Machine-learning estimates, not calculations

| Formula | Theory | Work of separation (WoS) [J/m2] |
|---|---|---|
| Ba$_2$OTe (001) (P4/nmm)/AgScO$_2$ (01-12) (R-3m) | surrogate r2SCAN+rVV10 | 0.5 |